- C₂₂H₂₆Br₂P₂O₂ [P1̄]: ML-r2SCAN+rVV10 hole mass 7.8 mₑ
- In₂₇.₈Sn₈.₆W₁.₁O₆₂.₄ glass: ML-r2SCAN+rVV10 (remark: a learned potential made the glass) E 110 GPa